Values estimated by a neural network for known or invented materials (not calculations):

crystal; functional; remark; Young's modulus [GPa]
Nb₂O₅-ZrO₂-P₂O₅ glass (molar ratio 35.8:54:10.2); ML-r2SCAN+rVV10; a learned potential made the glass; 82
amorphous Si68H32 at 1.769 g/cm³; ML-r2SCAN+rVV10; a learned potential made the glass; 52.3
amorphous Mo35Cu21B18Zr26; ML-r²SCAN; "a learned potential made the glass; the modulus is about 15% above a fully relaxed glass's"; 133
Sn₀.₈₂Ga₀.₁₁In₀.₀₇O₁.₉₁ glass; ML-r2SCAN+rVV10; a learned potential made the glass; 129
ZnO-In₂O₃-WO₃ glass (molar ratio 59.8:22:18.3); ML-r2SCAN+rVV10; a learned potential made the glass; 89
W₅₃Te₃₇Ni₁₀ glass; ML-r²SCAN; "a learned potential made the glass; the modulus is about 15% above a fully relaxed glass's"; 68
amorphous B63C37 at 1.886 g/cm³; ML-r2SCAN+rVV10; a learned potential made the glass; 202
HfO₂-SiO₂-Al₂O₃ glass (molar ratio 69.5:23.5:7); ML-r2SCAN+rVV10; a learned potential made the glass; 127
glassy Fe₆₄Ni₁₈Zr₁₄Al₄; ML-r²SCAN; "a learned potential made the glass; the modulus is about 15% above a fully relaxed glass's"; 126
amorphous W33Ni47P20; ML-r²SCAN; "a learned potential made the glass; the modulus is about 15% above a fully relaxed glass's"; 176
amorphous Hf91Si9 oxynitride with 12% N; ML-r2SCAN+rVV10; a learned potential made the glass; 149
amorphous K84Nb16 oxide; ML-r2SCAN+rVV10; a learned potential made the glass; 27.0
amorphous Co85Sc15 oxide; ML-r2SCAN+rVV10; a learned potential made the glass; 115
ZnO-Ga₂O₃ glass (molar ratio 90.7:9.3); ML-r2SCAN+rVV10; a learned potential made the glass; 89
Ni₃₈B₃₈Pt₂₀P₄ glass; ML-r²SCAN; "a learned potential made the glass; the modulus is about 15% above a fully relaxed glass's"; 139
Al₂O₃-B₂O₃ glass (30 mol% B₂O₃, balance Al₂O₃); ML-r2SCAN+rVV10; a learned potential made the glass; 126
GeO₂-Y₂O₃ glass (molar ratio 93:7); ML-r2SCAN+rVV10; a learned potential made the glass; 58
Se₇₇Te₁₆Sb₇ glass; ML-r2SCAN+rVV10; a learned potential made the glass; 14.5
Se₄₉Ge₃₆As₁₀S₅ glass; ML-r2SCAN+rVV10; a learned potential made the glass; 23.2
HfO₂-La₂O₃-Al₂O₃ glass (molar ratio 59.2:24.6:16.2); ML-r2SCAN+rVV10; a learned potential made the glass; 112
Se₈₈In₈Ga₄ glass; ML-r2SCAN+rVV10; a learned potential made the glass; 16.0
SiO₂-GeO₂-La₂O₃ glass (molar ratio 87.2:10.3:2.6); ML-r2SCAN+rVV10; a learned potential made the glass; 64
amorphous Ti63Mo34H3 at 2.609 g/cm³; ML-r2SCAN+rVV10; a learned potential made the glass; 131
amorphous Ti45Nb32Si13Ta10 oxide; ML-r2SCAN+rVV10; a learned potential made the glass; 89
glassy Fe₄₆B₃₉Ta₁₅; ML-r²SCAN; "a learned potential made the glass; the modulus is about 15% above a fully relaxed glass's"; 224
amorphous Sb18Ge11Te45S26; ML-r2SCAN+rVV10; a learned potential made the glass; 19.6
amorphous Al47Mg9Te44; ML-r2SCAN+rVV10; a learned potential made the glass; 43.9
Zr₀.₅₃Si₀.₂₉B₀.₁₈O₁.₇₇N₀.₀₉ glass; ML-r2SCAN+rVV10; a learned potential made the glass; 98
amorphous Zr oxynitride with 64% N; ML-r2SCAN+rVV10; a learned potential made the glass; 152
HfO₂-TiO₂-Ta₂O₅ glass (molar ratio 57.3:34.6:8.1); ML-r2SCAN+rVV10; a learned potential made the glass; 132
glassy Al₅₂Sb₃₉Ta₉; ML-r2SCAN+rVV10; a learned potential made the glass; 68
SrO-HfO₂ glass (molar ratio 62:38); ML-r2SCAN+rVV10; a learned potential made the glass; 73